Formula	Space group	Method	Largest spin magnetic moment in an atom-centered sphere [μ_B]
Co2 La3 Ni9	No. 71	ML-r2SCAN	1.95
Be1 Mn1 S4 Zn2	No. 121	ML-r2SCAN	4.17
K2 Ni4 Pd2 S7 Sn1	No. 13	ML-r2SCAN	0.84
Ag1 F6 Fr2 Mn1	No. 139	ML-r2SCAN	3.38
Br6 Cu1 Li1 Rb2	No. 225	ML-r²SCAN+U	0.87
Cl6 Co1 Cu1 K2 O12	No. 69	ML-r²SCAN+U	2.51
V6CoAs	Pm-3	ML-r2SCAN	1.15
Ga23 Mg1 Ru8	No. 10	ML-r2SCAN	0.35
Ga3 Ir1 Y3	No. 12	ML-r2SCAN	0.15
Mn2 Si1 Zn1	No. 47	ML-r2SCAN	3.39
Co2 Cr1 Zn1	No. 123	ML-r2SCAN	1.85
Co2Al4Ga2C	P4/mmm	ML-r2SCAN	0.64
B12 Ba4 C1 Mn3 V1	No. 156	ML-r2SCAN	2.80
Zr6MoBi	Amm2	ML-r2SCAN	0.48
Al1 Mo3 O14 Sr6	No. 5	ML-r²SCAN+U	1.13
Al1 Ni1 O6 Ti2	No. 1	ML-r²SCAN+U	1.63
Mn10In5Ni3Hg2O30	C2/m	ML-r²SCAN+U	3.29
Ca1 Cs3 F9 Mn2	No. 164	ML-r²SCAN+U	4.31
Ce1 H8 K1 N4	No. 15	ML-r2SCAN	0.76
Fe1 Li1 O1 Se1	No. 129	ML-r2SCAN	3.44
Cu1 O2 Tc1	No. 12	ML-r²SCAN+U	1.23
H2 Mo2 Na5 O9 Pd1	No. 12	ML-r2SCAN	0.63
Co2 Sc2 Zn1	No. 71	ML-r2SCAN	0.93
BaNbV2O8	P-4m2	ML-r²SCAN+U	0.59
B2 Mn1 O6 Ti1	No. 2	ML-r²SCAN+U	4.27
Ca1 K1 O5 Pu1	No. 15	ML-r²SCAN+U	1.13
LaRu2P	Cmcm	ML-r2SCAN	0.34
Mn1 Si3	No. 59	ML-r2SCAN	1.30
Br10 Li2 Np1 Pa1	No. 6	ML-r²SCAN+rVV10	3.62
Ta5Co4P4	I4/m	ML-r2SCAN	0.85
B15 Co1 H10 O7	No. 15	ML-r²SCAN+rVV10	1.92
Co1 F4 Sn1	No. 141	ML-r²SCAN+U	2.56